| Formula | Symmetry | Theory | Wavelength of the reflectance dip [nm] |
|---|---|---|---|
| InCuGe2As4 | Pm, #6 | ML-r2SCAN meta-GGA | 579 |
| Zn6Cu4Ca | P-6m2, #187 | ML-r2SCAN meta-GGA | 445 |
| La6AsSe3S2 | C2/m, #12 | ML-r2SCAN meta-GGA | 578 |
| ordered Hf0.75Zr0.25Sb11Ru | C2/m, #12 | ML-r2SCAN meta-GGA | 504 |